- amorphous Ta0.8Ba0.2O2.2 on monolayer MoTe2: ML-r2SCAN with hybrid band edges (remark: a learned potential made the glass; this method failed a lab check) electron barrier 1.11 eV
- Nb₃Ti₅N₈ (Im3̄m, No. 229), neutral vacant nitrogen site, N-rich regime: ML-r2SCAN formation energy 0.99 eV
- Na3GaF6 (P21/c): ML-r2SCAN electronic permittivity 1.95
- amorphous S oxynitride with 37% N: ML-r2SCAN+rVV10 (remark: a learned potential made the glass) Young's modulus 47.8 GPa